Surrogate-model predictions

ML-estimated DFT-HSE06 predicts that S on O's site next to S on O's site in bixbyite In2O3 in Ia-3 (remark: shallow levels aren't counted) has a transition level above valence band (+2/0) of 1.95 eV.
ML-predicted DFT-HSE06 predicts that calcium replacing molybdenum complexed with cobalt at an interstitial site in 2H-MoS₂ in P6₃/mmc, #194 (remark: shallow levels aren't counted) has a transition level above valence band (0/-1) of 0.24 eV.
surrogate DFT-r2SCAN predicts that interstitial hafnium diffusion in 4H-SiC (+2 charge state) has a migration barrier of 2.31 eV.
estimated DFT-HSE06 gives rhenium replacing zirconium complexed with vanadium at an interstitial site in monoclinic ZrO₂ in P2₁/c, #14 a binding energy (positive if they attract) (between neutral defects) of 0.98 eV.
estimated DFT-HSE06 predicts that a silicon vacancy complexed with sodium at an interstitial site in diamond cubic Si in Fd3̄m, #227 has a binding energy (positive if they attract) (Fermi level at the conduction band's bottom) of 1.46 eV.
ML-predicted DFT-HSE06 predicts that beryllium replacing hafnium complexed with strontium replacing hafnium in baddeleyite-type HfO₂ has a binding energy (positive if they attract) (Be_Hf(-2) + Sr_Hf(-2) → Be_Hf–Sr_Hf(-4)) of -0.15 eV.
ML-predicted DFT-HSE06 predicts that As on Sc's site next to a vacancy of O in cubic Sc2O3 in Ia-3 (remark: shallow levels aren't counted) has a transition level above valence band (0/-1) of 4.29 eV.
surrogate DFT-r2SCAN predicts that Ge migration by the interstitial mechanism in TiO2 in P42/mnm (rutile, charge +2) has a migration barrier of 0.89 eV.
surrogate DFT-HSE06 predicts that iron replacing aluminum complexed with an oxygen monovacancy in alpha-Al₂O₃ (remark: shallow levels aren't counted) has a transition level above valence band (0/-1) of 4.77 eV.
ML-predicted DFT-r2SCAN predicts that interstitial niobium diffusion in zinc-blende ZnSe (+2 charge state) has a migration barrier of 1.35 eV.
surrogate DFT-HSE06 predicts that a carbon vacancy complexed with nitrogen at an interstitial site in C in Fd3̄m, #227 has a binding energy (positive if they attract) (v_C(+1) + N_i(+1) → v_C–N_i(+2)) of 5.91 eV.
surrogate DFT-HSE06 predicts that gallium on the zinc site complexed with phosphorus replacing oxygen in ZnGaInO₄ in P2/m, #10 (ordered alloy phase) (remark: shallow levels aren't counted) has a transition level above valence band (+1/0) of 1.5 eV.